compound	method	remark	interfacial work of separation [J/m^2]
bilayer TiNbSe4	ML-r2SCAN+rVV10	this method failed a lab check	0.356